Surrogate-model predictions

formula & functional & remark & ideal work of separation [J/m2] \\
\hline
trigonal HfS2 (0001)/antifluorite Be2C (111) stack & ML-estimated r²SCAN+rVV10 & - & 0.57 \\
tetragonal CrO2 (101)/corundum-type Mg4Nb2O9 (0001) stack & ML-estimated r²SCAN+rVV10 & this method failed a lab check: work of separation & 1.17 \\
cubic HfC (100)/hexagonal HfB2 (10-11) stack & ML-estimated r²SCAN+rVV10 & - & 2.77 \\
CsCl-type NdZn (110)/L12 ThRh3 (111) stack & ML-estimated r²SCAN+rVV10 & - & 3.13 \\
hexagonal Zr (0001)/hexagonal Pd2Si (11-21) stack & ML-estimated r²SCAN+rVV10 & - & 3.81 \\
stannite Cu2CdGeTe4 (001)/rhombohedral RbSmS2 (10-14) stack & ML-estimated r²SCAN+rVV10 & - & 0.57 \\
rhombohedral PdCoO2 (0001)/cubic YZn (111) stack & ML-estimated r²SCAN+rVV10 & - & 4.95 \\
Au (001) in contact with MgB-terminated MgB2 (10−14) & ML-estimated r²SCAN+rVV10 & this method has passed no lab check, and failed one on pairs that react & 2.65 \\
cubic ZrRu (100)/tetragonal TaAs (103) stack & ML-estimated r²SCAN+rVV10 & - & 3.5 \\
I41md NbAs(001) on P63/mmc Os(10-10) & ML-estimated r²SCAN+rVV10 & - & 5.47 \\
hexagonal SrPd5 (0001)/rock-salt LaBi (100) stack & ML-estimated r²SCAN+rVV10 & - & 2.46 \\
tetragonal Ta3B2 (100)/orthorhombic BaAu2P4 (001) stack & ML-estimated r²SCAN+rVV10 & this method failed a lab check: work of separation & 3.41 \\
hexagonal Tc (10-10)/cubic LaZn (110) stack & ML-estimated r²SCAN+rVV10 & - & 3.29 \\
Rh (001) in contact with N-terminated Ta2N (11−21) & ML-estimated r²SCAN+rVV10 & this method has passed no lab check, and failed one on pairs that react & 3.82 \\
hexagonal Cr2AlC (10-10)/2H-AgAlO2 (10-10) stack & ML-estimated r²SCAN+rVV10 & this method failed a lab check: work of separation & 1.37 \\
cubic MgTe2 (110)/orthorhombic BaMgF4 (010) stack & ML-estimated r²SCAN+rVV10 & - & 0.33 \\